Estimates, from a fitted model

Table. ML-estimated band gap E_g [electron volts].
SrMgGeSe<sub>4</sub> is 2.41
Rb<sub>0.08</sub>Cs<sub>1.92</sub>NaYCl<sub>6</sub> is 6.97
Sr<sub>2</sub>Sn<sub>0.97</sub>Ge<sub>0.03</sub> is 0.79
K3Mn2Tl2F9 is 4.52
Co<sub>2</sub>Ta<sub>4</sub>O<sub>11</sub> is 3.13
GaAs<sub>0.22</sub>Sb<sub>0.78</sub> is 0.65
Ba<sub>3</sub>Mo<sub>2</sub>S<sub>9</sub> is 1.99
Ga<sub>0.9</sub>Hg<sub>0.13</sub>Sb<sub>0.87</sub>Te<sub>0.1</sub> is 0.60
R-3m KYbO2 is 4.44
EuCaN<sub>0.3</sub>P<sub>1.7</sub> is 0.61
Cs<sub>6</sub>F<sub>24</sub>In<sub>3</sub>Na<sub>5</sub>Ni<sub>2</sub> is 4.89
Cl<sub>1.97</sub>F<sub>0.03</sub>O<sub>7</sub> is 7.45
YBa<sub>1.95</sub>Ca<sub>0.05</sub>Cu<sub>3</sub>O<sub>6.1</sub> is 1.15
Nd<sub>3</sub>H<sub>15</sub>B<sub>9</sub>S is 3.33
R-3m NaZnO<sub>2</sub> is 3.14
K<sub>2</sub>ZrTeO<sub>6</sub> is 3.66
Ba3B1.8Bi0.2S6 is 2.68
In30Te46Hg is 1.00
NaLaO3 is 4.13
Tl<sub>2</sub>Cr<sub>2</sub>IrS<sub>6</sub> is 0.82
As<sub>2</sub>O<sub>7</sub>Pb<sub>2</sub> is 3.93
P-3m1 Cs<sub>3</sub>Sb<sub>2</sub>Br<sub>5.06</sub>I<sub>3.94</sub> is 2.22
Ca<sub>0.3</sub>Zn<sub>0.7</sub>O is 3.79
CuSbPbS1.2Se1.8 is 0.99
Rb<sub>3</sub>Pr<sub>3</sub>P<sub>4</sub>Se<sub>16</sub> is 2.19
Bi2Pt2O5.6S1.4 is 1.48
BaZnSeO is 3.33
Gd<sub>2</sub>Ni<sub>2</sub>S<sub>2</sub>O<sub>3</sub> is 1.42
P63mc Al0.97In0.03N is 5.63
Sr<sub>2</sub>La<sub>4</sub>Lu<sub>6</sub>Se<sub>17</sub> is 1.72
C2/m Ti<sub>3</sub>Cu<sub>2</sub>O<sub>8</sub> is 2.29
CdAsS<sub>3</sub> is 2.38